Values estimated by a neural network for materials that may not exist (not calculations)

formula & symmetry & system & functional & result \\
\hline
Au(110)/BiOCl monolayer junction & - & - & ML-r2SCAN+rVV10 & rigid work of separation 0.44 J/m2 \\
Nb3CMn & Cmcm & - & ML-DFT-r2SCAN & enthalpy of formation -0.30 eV per atom \\
CaPd2Si3 & C2/m & (20-1) surface & ML-DFT-PBEsol & E_vac − EF 3.85 eV \\
(110) ScAgSn surface & F-43m & - & ML-DFT-r2SCAN & E_vac − EF 4.16 eV \\